Machine-learning estimates, not calculations

Task: estimate the ML-predicted r2SCAN result for As(O) diffusing via V(O) carrying total charge -1 in SiO2 (α-quartz).
Answer: long-range migration barrier 4.59 eV